Machine-learned estimates follow: all values approximate what the named method would give, and none is a calculation or measurement. Some random noise has been added.

The table lists the ML-predicted r2SCAN+rVV10 relaxed work of separation (cost per unit area of detaching the film, with the impurity on the more favourable face) for a layer of Zn(0001) on a substrate of orthorhombic perovskite-type LaScO3(100) with 12.4 atoms/nm² of Cl sandwiched between them (remark: this method failed a lab check: a work of adhesion's change between two substrates) as 1.0 J/m2.
We report the ML-predicted HSE06 defect-pair binding energy (all species neutral, positive for attraction) for one Sb atom in place of a host O atom paired with interstitial Fe at nearest-neighbour distance in La2O3 as 3.7 eV.
Within the ML-predicted r2SCAN approximation, the work of separation (relaxed, with the impurity staying on whichever surface gives the lower energy) for the In(101)-on-corundum-type Al2O3(0001) interface carrying 8.9 atoms of F per square nanometre (remark: not checked against measurements) takes the value 1.4 J/m².
According to ML-predicted r2SCAN, the segregation energy for interstitial W at the boundary between Si(001) and a film of amorphous B0.9Hf0.1O1.55 (remark: an idealized interface; a learned potential made the glass) equals about 0.0 eV.
ML-predicted HSE06 interstitial-to-cluster binding energy for interstitial Mn bound to a monovacancy with three Mg substituted in its first shell in Si (Fd-3m) (remark: all defects neutral): 2.52 eV.
Within ML-predicted HSE06, the neutral-interstitial binding energy for the vacancy-centred TeV cluster in Ge (Fd-3m) with an extra Pt atom between lattice sites attached comes to about 3.29 eV.
We consider Hf3Si2 on Si(001) with substitutional Zn on the Si site at the interface (remark: an idealized interface), for which the ML-predicted r2SCAN segregation energy per dopant atom is about -1.93 eV.
The ML-predicted r2SCAN+rVV10 prediction for the work of separation after relaxation of ε-TaN-type TaN(10-11) covered first with a sheet density of 7.2e14 F atoms per cm² and then with Os(0001) (remark: this method has passed no lab check, and failed one on pairs that react) is 0.8 J/m².
For a system consisting of the 1NN complex of O at an interstitial site with S on the Ge sublattice in SiGe (F-43m), the ML-predicted HSE06 pair dissociation energy (energy needed to split the neutral pair into isolated neutral defects) is 1.7 eV.
[ML-predicted HSE06] The binding energy for substitutional Ca on the Sn site and H at an interstitial site on neighbouring sites in rutile SnO2 (remark: all defects neutral) is 3.1 eV.
Going by ML-predicted r2SCAN+rVV10, the relaxed film-substrate work of separation for Au(111) on orthorhombic perovskite-type LaGaO3(010) with 1.3e15 O atoms per square centimetre trapped beneath the film (remark: this method failed a lab check: a work of adhesion's change between two substrates) should be 0.95 J/m².
